Values estimated by a neural network for possibly hypothetical materials (not first-principles results)

formula; space group; theory; remark; estimated band gap [eV]
PdSi3; P63/mmc, No. 194; ML-hybrid DFT (HSE06); -; 0.0
N4S27Sb6Ta6; P-1, No. 2; ML-hybrid DFT (HSE06); -; 1.6
CdCsSe3Y; Cmcm, No. 63; ML-hybrid DFT (HSE06); -; 3.1
CeF6Fr2Tl; Fm-3m, No. 225; ML-hybrid DFT (HSE06); -; 3.5
CuMnAm2Se5; I4/mcm; ML-hybrid DFT (HSE06); -; 0.0
S2TlY; P63/mmc, No. 194; ML-HSE06+D3; -; 2.0
Cl2Pb2S; P-3m1, No. 164; ML-hybrid DFT (HSE06); -; 2.4
Cl4Cs2F2Ta; C2/m, No. 12; ML-hybrid DFT (HSE06); -; 2.5
B7Co3IO13; R3c, No. 161; ML-hybrid DFT (HSE06); -; 4.5
ErI6Li3; C2, No. 5; ML-hybrid DFT (HSE06); 4f levels left out; 4.3
KSrAs; P4/nmm; ML-hybrid DFT (HSE06); -; 1.7
Hf3Se8Te4Zr3; Ama2, No. 40; ML-hybrid DFT (HSE06); -; 0.6